Estimates from a network trained on simulations for known or invented materials (not first-principles results).

Within ML-r2SCAN+rVV10, BeLu2Se4 [Fd-3m] (temperature: 300 K) is found to have a κ_lat without phonon-isotope scattering of 5.1 W/m-K.

Within ML-r²SCAN, YGdO2Br2 [P4mm] (temperature: 300 K) is found to have a κ_lat without phonon-isotope scattering of 4.9 W/m-K.

Within ML-r2SCAN+rVV10, AlInSr2Se5 [Cmc2_1] (temperature: 300 K) is found to have a κ_lat without phonon-isotope scattering of 1.05 W/m-K.

Within ML-r2SCAN+rVV10, In3Y3Po3Se3S [P-1] (temperature: 300 K) is found to have a κ_lat without phonon-isotope scattering of 0.75 W/m-K.

AlNd3S6 [R-3m] was studied in ML-r2SCAN+rVV10, where its directionally averaged lattice thermal conductivity κl at 300 K for a monoisotopic composition (Peierls–Boltzmann equation, r2SCAN) equals 2.19 W/m-K.

Within ML-r²SCAN, VTaTiO6 [P-42_1m] (temperature: 300 K) is found to have a κ_lat without phonon-isotope scattering of 5.6 W/m-K.

SnTiO4 [Pmn2_1] (temperature: 300) was studied in ML-r²SCAN, where its directionally averaged lattice thermal conductivity κl at 300 K for a monoisotopic composition (Peierls–Boltzmann equation, r2SCAN) equals 11.1 W/m-K.

Sr3SiSnO7 [P6_3/mmc] (temperature: 300) was studied in ML-r²SCAN, where its directionally averaged lattice thermal conductivity κl at 300 K for a monoisotopic composition (Peierls–Boltzmann equation, r2SCAN) equals 2.28 W/m-K.